Within ML-r²SCAN, against HSE06's band edges, an interstitial Rh atom (Rh<sub>i</sub>) in andalusite (Al<sub>2</sub>SiO<sub>5</sub>) is found to have a depth of the defect's deepest level from the nearer band edge of 2.70 eV.
Cs vacancy in CsAgYCl5 (C2/c) was studied in ML-r²SCAN+rVV10, against HSE06's band edges, where its depth of the defect's deepest level from the nearer band edge equals 1.19 eV.
Within ML-r²SCAN+rVV10, against HSE06's band edges, a Te vacancy (VTe) in BeZnTe<sub>2</sub> (I-42d, #122) is found to have a depth of the defect's deepest level from the nearer band edge of 1.13 eV.
An interstitial B atom (B<sub>i</sub>) in Bi<sub>2</sub>Te<sub>2</sub>Se (R-3m, #166) was studied in ML-r²SCAN+rVV10, against HSE06's band edges, where its depth of the defect's deepest level from the nearer band edge equals 0.202 eV.
Interstitial H in Y3Ga5TiO14 (P321) was studied in ML-r²SCAN, against HSE06's band edges, where its depth of the defect's deepest level from the nearer band edge equals 1.10 eV.
A Ge dopant on a Cu site (GeCu) in Cu<sub>3</sub>PSe<sub>2</sub>S<sub>2</sub> (Pmn2<sub>1</sub>, #31) was studied in ML-r²SCAN, against HSE06's band edges, where its depth of the defect's deepest level from the nearer band edge equals 0.64 eV.
An interstitial C atom (C<sub>i</sub>) in Hg<sub>2</sub>Be<sub>2</sub>AuAlTe<sub>6</sub> (C2, #5) was studied in ML-r²SCAN+rVV10, against HSE06's band edges, where its depth of the defect's deepest level from the nearer band edge equals 0.54 eV.
Within ML-r²SCAN+rVV10, against HSE06's band edges, an interstitial H atom (H<sub>i</sub>) in Li<sub>3</sub>YSe<sub>4</sub>Br<sub>4</sub>Cl<sub>6</sub> (Pc, #7) is found to have a depth of the defect's deepest level from the nearer band edge of 1.18 eV.
Within ML-r²SCAN+rVV10, against HSE06's band edges, an interstitial Cs atom (Cs<sub>i</sub>) in germanium antimonide (C2/m, #12) is found to have a depth of the defect's deepest level from the nearer band edge of 0.137 eV.
Within ML-r²SCAN+rVV10, against HSE06's band edges, a substitutional Ag impurity at the Be site in ordered BeTe$_{0.5}$Se$_{0.5}$ (P$\bar{4}$m2) is found to have a depth of the defect's deepest level from the nearer band edge of 0.64 eV.
Interstitial Ga in Te (P3121) was studied in ML-r²SCAN+rVV10, against HSE06's band edges, where its depth of the defect's deepest level from the nearer band edge equals 0.176 eV.
An interstitial Sn atom (Sn<sub>i</sub>) in magnesium orthogermanate (Fd-3m, #227) was studied in ML-r²SCAN, against HSE06's band edges, where its depth of the defect's deepest level from the nearer band edge equals 2.12 eV.
A Sr dopant on an In site (SrIn) in indium monosulfide (Pnnm, #58) was studied in ML-r²SCAN, against HSE06's band edges, where its depth of the defect's deepest level from the nearer band edge equals 0.79 eV.
A Be dopant on a Ga site (BeGa) in Ga<sub>2</sub>Te<sub>2</sub>Se (Cmc2<sub>1</sub>, #36) was studied in ML-r²SCAN+rVV10, against HSE06's band edges, where its depth of the defect's deepest level from the nearer band edge equals 0.301 eV.
An interstitial H atom (H<sub>i</sub>) in Cu<sub>2</sub>In<sub>2</sub>TeS<sub>3</sub> (C2, #5) was studied in ML-r²SCAN, against HSE06's band edges, where its depth of the defect's deepest level from the nearer band edge equals 0.208 eV.
An interstitial N atom (N<sub>i</sub>) in Ba<sub>3</sub>Al<sub>2</sub>P<sub>4</sub> (Pnma, #62) was studied in ML-r²SCAN+rVV10, against HSE06's band edges, where its depth of the defect's deepest level from the nearer band edge equals 0.83 eV.
Within ML-r²SCAN, against HSE06's band edges, Na on Mg's site in CuMgAsO4 (Cmcm) is found to have a depth of the defect's deepest level from the nearer band edge of 0.73 eV.
An In dopant on a Hf site (InHf) in hafnium dioxide (P2<sub>1</sub>/c, #14) was studied in ML-r²SCAN, against HSE06's band edges, where its depth of the defect's deepest level from the nearer band edge equals 0.85 eV.
Interstitial H in BeSi3As2 (Cmc21) was studied in ML-r²SCAN, against HSE06's band edges, where its depth of the defect's deepest level from the nearer band edge equals 0.465 eV.
Within ML-r²SCAN+rVV10, against HSE06's band edges, N on O's site in KLiO (P4/nmm) is found to have a depth of the defect's deepest level from the nearer band edge of 1.62 eV.
Within ML-r²SCAN, against HSE06's band edges, a Mn dopant on a Si site (MnSi) in zinc silicate-IV is found to have a depth of the defect's deepest level from the nearer band edge of 1.94 eV.
Within ML-r²SCAN+rVV10, against HSE06's band edges, a Na dopant on a Sr site (NaSr) in Sr<sub>3</sub>Se<sub>2</sub>Br<sub>2</sub> (R-3m, #166) is found to have a depth of the defect's deepest level from the nearer band edge of 0.85 eV.
Within ML-r²SCAN, against HSE06's band edges, an interstitial Co atom (Co<sub>i</sub>) in ordered Hf<sub>0.75</sub>Ti<sub>0.25</sub>O<sub>2</sub> (I-42m, #121) is found to have a depth of the defect's deepest level from the nearer band edge of 2.60 eV.
Within ML-r²SCAN, against HSE06's band edges, an Al dopant on a Ti site (AlTi) in NdAgTi<sub>2</sub>O<sub>6</sub> (Pmc2<sub>1</sub>, #26) (remark: 4f levels left out) is found to have a depth of the defect's deepest level from the nearer band edge of 0.63 eV.